Estimates for ideal, clean interfaces

formula & theory & remark & result \\
\hline
hexagonal WB2(0001) covered by hexagonal ThIr5(11-21) & ML-r2SCAN+rVV10 & - & work of separation per unit area 5.66 J/m² \\
cubic Cs2SnCl6(111) covered by cubic YH2(111) & ML-r2SCAN+rVV10 & this method failed a lab check: work of separation & work of separation per unit area 1.68 J/m² \\
cubic Si(110) covered by orthorhombic Pd3B(010) & ML-r2SCAN+rVV10 & this method failed a lab check: work of separation & work of separation per unit area 3.2 J/m² \\
F-43m CdTe(110) on P4/nmm SnO(001) & ML-r2SCAN+rVV10 & - & work of separation per unit area 0.21 J/m² \\
P4/mbm Ta3B2(110) on Pnnm CaCl2(110) & ML-r2SCAN+rVV10 & this method failed a lab check: work of separation & work of separation per unit area 1.01 J/m² \\
orthorhombic CrB(021) covered by orthorhombic Ag3Sn(001) & ML-r2SCAN+rVV10 & - & work of separation per unit area 3.3 J/m² \\
tetragonal TiSb2(101) covered by cubic LaPt2(110) & ML-r2SCAN+rVV10 & - & work of separation per unit area 2.35 J/m² \\
cubic Ni(111) covered by cubic HfB12(111) & ML-r2SCAN+rVV10 & - & work of separation per unit area 5.4 J/m² \\
rhombohedral NaScO2(0001) covered by tetragonal Ba2HfS4(110) & ML-r2SCAN+rVV10 & - & work of separation per unit area 0.46 J/m² \\
tetragonal ZrO2(100) covered by orthorhombic AlGaN2(100) [wurtzite (11-20)] & ML-r2SCAN+rVV10 & - & work of separation per unit area 1.97 J/m² \\
cubic Ti3AlC(110) covered by tetragonal Ta2Si(101) & ML-r2SCAN+rVV10 & - & work of separation per unit area 4.99 J/m² \\
interface between Al3Sc(111) and WO2(100) & ML-r2SCAN+rVV10 & this method has passed no lab check, and failed one on pairs that react & interface separation energy 2.19 J/m² \\
tetragonal Zr3GeO8(101) covered by tetragonal IrO2(100) & ML-r2SCAN+rVV10 & this method failed a lab check: work of separation & work of separation per unit area 2.66 J/m² \\
tetragonal Ni3P(100) covered by cubic LaMg(100) & ML-r2SCAN+rVV10 & - & work of separation per unit area 3.28 J/m² \\
monoclinic MoO2(10-1) covered by cubic Ni3Ge(111) & ML-r2SCAN+rVV10 & - & work of separation per unit area 1.28 J/m² \\
tetragonal LaOCl(001) covered by cubic Fe(110) & ML-r2SCAN+rVV10 & this method failed a lab check: work of separation & work of separation per unit area 0.56 J/m² \\